Values estimated by a neural network (not calculations)

CuAu(101) on top of rock salt-type sodium fluoride (110) was studied in ML-r2SCAN+rVV10 (remark: this method failed a lab check), where its work of separation equals 0.55 J/m².